Surrogate-model predictions

{"formula": "alpha-Al2O3", "case": "Cl_O-In_Al pair", "xc": "ML-HSE06", "remark": "shallow levels aren't counted", "depth of the +2/+1 level below the CBM [eV]": 8}
{"formula": "3C-carborundum", "case": "Cl at an interstitial site adjacent to vanadium at an interstitial site", "xc": "ML-predicted DFT-HSE06", "binding energy Eb (positive if bound) for Cl_i (q = +1) + vanadium_i (q = +2) → (Cl_i–vanadium_i) (q = +3) [eV]": -0.08}